Formula; Space group; Case; Method; Remark; Result
Cd4BeS5; I-4; gadolinium replacing cadmium (Gd_Cd), at the allowed chemical potentials that minimize its formation energy; ML-r2SCAN with HSE06 band edges; further charges may be stable; E_form (E_F at midgap) 0.35 eV
indium monoantimonide (InSb); P63mc; vanadium replacing indium; an ML model of the study of a defect (r2SCAN+rVV10, against HSE06's band edges); further charges may be stable; defect formation energy for a midgap Fermi level, minimized over the allowed atomic chemical potentials 1.27 eV
Al2SnO4; Ama2; copper interstitial (Cu_i); an ML model of the study of a defect (r2SCAN, against HSE06's band edges); further charges may be stable; defect formation energy for a midgap Fermi level, minimized over the allowed atomic chemical potentials 1.68 eV
Ba2SiSb4S10; P42/mbc; Sb on Si's site, in the growth that favours it most; ML-r2SCAN+rVV10 with HSE06 band edges; further charges may be stable; E_form (E_F at midgap) 0.70 eV